Estimates, from a fitted model

Columns: ML-estimated band gap [electron volts]; ML-estimated Debye θ [kelvins]; ML-estimated volume per atom [Å³ per atom]; ML-estimated enthalpy of formation [eV/atom]
Na0.94K0.06MgF3 | 10.62 552 11.42 -3.55
Pb2SmInS5 | 1.42 226 23.9 -1.07
Mg2Zn3B2W2O14 | 3.88 440 10.61 -2.38
Cs2LiYI6 | 4.14 120 42.4 -1.71
Nd0.27La0.73H3 | 1.99 395 11.32 -0.61
Cs3Ba3As5Se2S14 | 2.34 178 29.3 -0.98
Al0.78Sb1.22Se0.06 | 0.87 248 27.2 -0.25
Rb2SnBr1.71Cl4.29 | 3.60 145 30.4 -1.66
Ir6Ge32O21 | 1.45 332 15.66 -1.02
BaCa3Sm6Cu6O19 | 1.75 416 12.87 -2.66
Cs2Al2Cl0.25Br5.75 | 4.24 114 35.7 -1.65
Cs4Sn(PSe3)4 (Pca21, #29) | 1.98 131 32.6 -0.70
Cu2.07Cd1.06Sn0.86Si0.097Ge0.003Se4 | 1.02 222 24.0 -0.44
Cs2BaSe2(H2O)2 | 3.57 156 22.0 -1.38
AgHSe | 1.93 159 17.84 -0.06
YZr0.1Ti0.9O3 | 1.35 523 11.72 -3.62
lithium rubidium molybdate (RbLiMoO4) | 4.42 248 17.79 -2.25
LiHCSeO5 | 5.14 334 11.35 -1.35
Na3SeIO4 | 4.14 259 17.47 -1.53
P21/c O3SbZn | 3.00 384 12.51 -1.61
Zr0.83Ti0.17S3 | 1.70 302 20.3 -1.52
SrMo5.3Cr0.7S8 | 0.41 320 18.70 -0.98
CdCu2GeO4 | 1.54 309 12.78 -1.22
Cs2KBi0.9Sb0.1Br6 | 2.56 125 39.8 -1.52
Fm-3m Cu0.9Ca0.1O | 1.13 397 10.86 -1.00
CaMg1.53Zn0.47N2 | 2.84 588 13.22 -0.90
CsZn2GaBr2O3 | 5.16 204 23.8 -1.81
Cs3Bi2Ir4.63Br4.37 | 0.92 121 30.2 -0.71
Cs2Sn(AsSe3)2 | 1.48 146 32.1 -0.65
TbCu3Te2.25S0.75 | 0.53 223 21.8 -0.75
Co0.0764Mn0.3056Fe2.608O4 | 1.64 528 10.46 -1.72
Zn0.17Hg0.83Se | 0.44 159 27.3 -0.31